{"formula": "amorphous Ni65Zr27Si8 oxide", "xc": "ML-r²SCAN", "remark": "a learned potential made the glass", "static dielectric constant": 15.0}
{"formula": "CH3N5OZn", "sg": "Pbcm", "case": "Si on H's site, in the growth that favours it most", "xc": "ML-r2SCAN with HSE06 band edges", "remark": "further charges may be stable", "formation energy with Fermi level in mid gap [eV]": 5.12}
{"formula": "LaAu5", "sg": "F-43m", "xc": "ML-r2SCAN+D4", "predicted band gap [eV]": 0.00}
{"formula": "tetragonal PbTiO3(100)/tetragonal Zr3GeO8(001) junction", "xc": "ML-r2SCAN+rVV10", "remark": "this method failed a lab check", "work of separation [J/m²]": 1.74}
{"formula": "MnGaH3BAs2O10", "sg": "C2/c", "xc": "ML-r²SCAN", "bulk modulus [GPa]": 77}
{"formula": "1L-ZrS2 in contact with RhTe2", "xc": "ML-r2SCAN+rVV10", "unrelaxed work of separation [J/m²]": 0.28}
{"formula": "Ti2PdFCu2In2", "sg": "P-4m2", "xc": "ML-r²SCAN", "plasma frequency [eV]": 2.68}
{"formula": "GaGeMoO6", "sg": "P42nm", "case": "neutral O vacancy, O-rich", "xc": "ML-r2SCAN+U", "formation energy [eV]": 4.45}
{"formula": "(110) B3GaO6 surface", "sg": "Cmc21", "case": "from the bulk band edges", "xc": "ML-HSE", "ionization potential [eV]": 8.64}
{"formula": "AlSiO3", "sg": "P-31m", "case": "Ba substitutional on O (Ba_O), at the chemical potential limit most favorable to the defect", "xc": "ML-r2SCAN with HSE06 band edges", "remark": "further charges may be stable", "formation energy with Fermi level in mid gap [eV]": 6.54}
{"formula": "stack of two ScOCl monolayers", "xc": "ML-r2SCAN+rVV10", "remark": "this method failed a lab check", "work of separation [J/m²]": 0.209}
{"formula": "Au(001)/AlN(11−20) interface", "xc": "ML-r2SCAN+rVV10", "remark": "this method failed a lab check", "work of separation [J/m²]": 1.54}
{"formula": "(001) Tl16Hg7TcTe16 surface", "sg": "P1", "case": "from the bulk band edges", "xc": "ML-r2SCAN+rVV10", "ionization potential [eV]": 4.50}
{"formula": "cubic LaRh2(100)/monoclinic Y2GeO5(20-1)", "xc": "ML-r2SCAN+rVV10 with HSE06 band edges", "remark": "this method failed a lab check", "electron barrier [eV]": 1.39}
{"formula": "Mg2TiTaN4", "sg": "P2/m", "xc": "ML-GGA-PBEsol", "bulk modulus [GPa]": 226}
{"formula": "amorphous As12Te88", "xc": "an ML model of a learned potential", "density [g/cm³]": 5.78}
{"formula": "(111) La7SrW8Pd24 surface", "sg": "P1", "xc": "ML-r²SCAN", "surface energy [J/m2]": 1.45}
{"formula": "(332) SnTe4RuO12 surface", "sg": "I-43d", "case": "from the bulk band edges", "xc": "ML-r2SCAN+rVV10", "ionization potential [eV]": 5.52}
{"formula": "BaLa12Er8Sb8Te16Pb3", "sg": "P31m", "xc": "ML-r2SCAN+rVV10", "shear modulus [GPa]": 29.9}
{"formula": "Ca2In2O5", "sg": "R-3m", "xc": "ML-HSE", "predicted band gap [eV]": 2.83}
{"formula": "ordered Na1.5Li1.5SbSeS3", "sg": "R3c", "xc": "ML-r²SCAN", "predicted band gap [eV]": 2.33}
{"formula": "β-Al1.5In0.5O3/β-Al1.25In0.25Ga0.5O3 on β-Al0.5Ga1.5O3(001)", "xc": "an ML model of a dielectric-dependent hybrid + SOC", "remark": "this method failed a lab check", "electron barrier from the first layer into the second [eV]": -0.13}
{"formula": "Mg6IrSi2", "sg": "P-62m", "xc": "ML-r²SCAN", "bulk modulus [GPa]": 71}
{"formula": "tetragonal RuO2(100)/monoclinic NdCuS2(001)", "xc": "ML-r2SCAN+rVV10 with HSE06 band edges", "remark": "this method failed a lab check; 4f levels left out", "electron barrier [eV]": 1.56}
{"formula": "cubic Ag(100)/cubic Li2O(111)", "xc": "ML-r2SCAN+rVV10 with HSE06 band edges", "remark": "this method failed a lab check", "electron barrier [eV]": 4.57}
{"formula": "orthorhombic InGaN2(100) [wurtzite (11-20)]/cubic BeSe(100) junction", "xc": "ML-r2SCAN+rVV10", "remark": "this method failed a lab check", "work of separation [J/m²]": 1.99}
{"formula": "Ti9V3Ga3Si", "sg": "Pmmm", "xc": "ML-GGA-PBEsol", "bulk modulus [GPa]": 143}
{"formula": "KBi(SeO4)2", "sg": "C2/m", "xc": "ML-r2SCAN+U", "hole mass [m_e]": 3.7}
{"formula": "CrIn3CoWF12", "sg": "C2221", "case": "temperature: 300 K", "xc": "ML-r2SCAN+U", "isotopically pure lattice thermal conductivity [W/(m K)]": 0.63}
{"formula": "amorphous In86La14 oxide", "xc": "ML-r2SCAN+rVV10", "remark": "a learned potential made the glass", "Young's modulus [GPa]": 102}
{"formula": "La6Ga11Ni4Au", "sg": "C2/m", "xc": "ML-r²SCAN", "bulk modulus [GPa]": 81}
{"formula": "film of crystalline Ti3Mg on a-HfO2", "xc": "ML-r²SCAN", "remark": "a learned potential made the glass; this method failed a lab check", "effective work function [eV]": 3.56}